Surrogate-model predictions

Formula, Symmetry, Case, Method, Fixed-charge binding energy (q = -2) [eV]
HfZrO4, Pc, "Cu_Zr substitution next to an extra, interstitial oxygen atom, an ordered alloy", ML-predicted HSE06, 0.79